junction between Ba₀.₅Pb₀.₅SnO₃ and PbHf₀.₇₅Ti₀.₂₅O₃, coherently strained to (001)-oriented LSAT; an ML model of a dielectric-dependent hybrid+SOC (remark: this method failed a lab check); valence band lineup (Ba₀.₅Pb₀.₅SnO₃ measured from PbHf₀.₇₅Ti₀.₂₅O₃): -0.8 eV
Ca₈IrSn₂ in C2/m, monoclinic; ML-r2SCAN; ωp: 1.7 eV